Predictions of a model fitted to DFT for real and hypothetical materials:

We ran ML-HSE06 + spin-orbit coupling on the Si<sub>1−x</sub>Ge<sub>x</sub> (x = 0.53125)–Ge heterointerface on a (001) InP substrate (remark: this method failed a lab check) and found that its valence band offset ΔE<sub>v</sub> (positive if lower in the second layer) is -0.3 eV. We ran ML-HSE06 + spin-orbit coupling on Zn0.5Cd0.5Se/InP on InP(001) (remark: this method failed a lab check) and found that its valence band offset ΔE<sub>v</sub> (positive if lower in the second layer) is -0.4 eV. When the In<sub>0.5625</sub>Al<sub>0.4375</sub>As<sub>0.3125</sub>Sb<sub>0.6875</sub>–Al<sub>x</sub>Ga<sub>1−x</sub>Sb (x = 0.3125) heterointerface on a (110) InAs substrate is calculated with ML-HSE06 + spin-orbit coupling (remark: this method failed a lab check), the valence band offset ΔE<sub>v</sub> (positive if lower in the second layer) is -0.1 eV. We ran ML-HSE06 + spin-orbit coupling on the In<sub>0.1875</sub>Al<sub>0.125</sub>Ga<sub>0.6875</sub>As<sub>0.5</sub>P<sub>0.5</sub>–Al<sub>x</sub>Ga<sub>1−x</sub>As (x = 0.5625) heterointerface on a (001) GaAs substrate (remark: this method failed a lab check) and found that its valence band offset ΔE<sub>v</sub> (positive if lower in the second layer) is 0.0 eV.